Machine-learned estimates follow: all values approximate what the named method would give, and none is a calculation or measurement. Some random noise has been added.

With exchange and correlation described by ML-estimated HSE06, the binding energy (cost of moving the two defects far apart, all species neutral) for a single In atom replacing Ga and C at a site normally held by N on neighbouring sites in wurtzite GaN is about 0.6 eV.
If ML-estimated HSE06 is used for the As vacancy next to interstitial Ag in zinc-blende BAs, the resulting neutral-state binding energy is 5.7 eV.
ML-estimated HSE06 predicts the pair binding energy (energy of the isolated neutral defects minus that of the neutral pair) for a complex of substitutional Sb on the Se site and the Cr_Mo substitutional defect at nearest-neighbour separation in monolayer MoSe2 to be about 1.12 eV.
Applied to rock-salt MgO containing an interstitial Fe atom and the Cu-on-Mg substitution as nearest neighbours, ML-estimated HSE06 gives the binding energy (neutral pair relative to its separate neutral parts, positive if bound) as 6.3 eV.
For the nearest-neighbour pair of F at a site normally held by As and substitutional F on the As site in GaAs (F-43m) (remark: all defects neutral), the binding energy expected from ML-estimated HSE06 is 1.0 eV.
According to ML-estimated HSE06, the pairing energy (isolated neutral defects minus neutral pair, positive if bound) for the O vacancy and Ba on the Hf sublattice in adjacent positions in the HfZrO4 lattice equals 6.75 eV.
Next is the Hf interstitial directly beside W at an interstitial site in In0.5Ga0.5As, with In and Ga in alternate (001) planes (the real alloy is mostly random), where ML-estimated HSE06 puts the binding energy (cost of moving the two defects far apart, all species neutral) at 1.43 eV.
The ML-estimated HSE06 number for the complex binding energy (sum of the two neutral formation energies minus that of the neutral pair) of Pd on the Ge sublattice next to interstitial N in rutile GeO2 is 1.63 eV.
In the ML-estimated HSE06 description of an interstitial Al atom in the first coordination shell of Cl occupying one S site in ZnS (F-43m) (remark: all defects neutral), the pair binding energy is 0.70 eV.
ML-estimated HSE06 puts the neutral-pair binding energy (positive when the pair is more stable than its separate neutral parts) for an adsorbed Au atom in the first coordination shell of the Sr_Mo substitutional defect in monolayer MoS2 at 1.4 eV.
Next is an extra Sc atom between lattice sites directly beside an interstitial vanadium atom in LaAlO3 (R-3c), where ML-estimated HSE06 puts the neutral binding energy (referenced to the two isolated neutral defects, positive if pairing is favoured) at about 1.17 eV.
Next is the Zr_Si substitutional defect paired with a single W interstitial at nearest-neighbour distance in SiC (P63mc), where ML-estimated HSE06 puts the neutral complex binding energy at 1.01 eV.
Density functional theory with ML-estimated HSE06 puts the pair binding energy (neutral charge states, negative if unbound) for P substituting for Zn immediately neighbouring one Li atom in place of a host Zn atom in ZnSe (F-43m) at 2.7 eV.
What does ML-estimated HSE06 give for the binding energy (neutral pair relative to its separate neutral parts, positive if bound) of H at a site normally held by O with the Ni interstitial as its nearest neighbour in monoclinic HfO2? 2.9 eV.
